MgAl2Po3Te in I-4 / ML-r2SCAN+rVV10 shifted to the HSE06 gap / RI at 589 nm 3.27
RaBiSe2F in P4/nmm / ML-r2SCAN shifted to the HSE06 gap+SOC / RI at 589 nm 3.01
K2Y(CO3)F3 in Pbca / ML-r2SCAN shifted to the HSE06 gap / RI at 589 nm 1.53
C12H8Br2O in R-3m / ML-r2SCAN+rVV10 shifted to the HSE06 gap / RI at 589 nm 1.96
AgCu2H3Te2O10 in C2/m / ML-r2SCAN shifted to the HSE06 gap / RI at 589 nm 2.03
Lu2Mg3GaSe6 in P21 / ML-r2SCAN+rVV10 shifted to the HSE06 gap / RI at 589 nm 2.89
KSrVO4 (potassium strontium orthovanadate) in Pnma / ML-r2SCAN shifted to the HSE06 gap / RI at 589 nm 1.88
BaZn2O3 in Immm / ML-r2SCAN shifted to the HSE06 gap / RI at 589 nm 2.05
ZnZrO3 in P63mc / ML-r2SCAN+U shifted to the HSE06 gap / RI at 589 nm 2.05
Hg2PdF4 in I4/mmm / ML-r2SCAN shifted to the HSE06 gap / RI at 589 nm 2.08
CsCrPoO6 in P312 / ML-r2SCAN shifted to the HSE06 gap / RI at 589 nm 2.45
K2BiInBr6 in R3 / ML-r2SCAN+rVV10 shifted to the HSE06 gap / RI at 589 nm 2.36
Si2H13B11RbNO in C2/m / ML-r2SCAN+rVV10 shifted to the HSE06 gap / RI at 589 nm 1.77
YAgZnCl6 in P-31c / ML-r2SCAN shifted to the HSE06 gap / RI at 589 nm 1.87
Ca3UN4 in I4/mmm / ML-r2SCAN shifted to the HSE06 gap+SOC / RI at 589 nm 2.61
Cs2YbAgCl6 in Fm-3m / ML-r2SCAN+rVV10 shifted to the HSE06 gap / RI at 589 nm 1.88